Surrogate-model predictions

[ML-estimated r2SCAN+rVV10] CaTi2O4(001) [Cmcm] on B(01-12) [R-3m] (remark: this method failed a lab check: work of separation): work of separation per unit area = 2.23 J m-2
[ML-estimated r2SCAN+rVV10] W(111) [Im-3m] on Pt2Si(100) [I4/mmm]: work of separation per unit area = 4.3 J m-2